Values estimated by a neural network for real and hypothetical materials

## Bi2Sb2Y (Cmcm)
ML-r2SCAN+rVV10 results
imaginary dielectric function ε2 (interband only) at 1.5 eV: 31

## NiTiAl2O6 (C2/c)
ML-r2SCAN+U results
FM stabilisation energy against the most favourable competing order: -1 meV per magnetic atom

## AuCuSe3Te (P21/m)
ML-r2SCAN meta-GGA results
elastic stiffness constant C11: 48 GPa

## Mn3Se5Zr (Cm)
ML-r2SCAN+rVV10 results
cohesion energy: 4.4 eV atom⁻¹